Estimates for ideal, clean interfaces

We ran ML-r²SCAN+rVV10 on a film of La(001) on Sc-terminated ScB2(0001) (aluminium diboride type) (remark: this method has passed no lab check, and failed one on pairs that react) and found that its interface separation energy is 1.9 J m⁻².

We ran ML-r²SCAN+rVV10 on InSb(100) on a CaS(100) substrate and found that its work of separation per unit area is 0.43 J m⁻².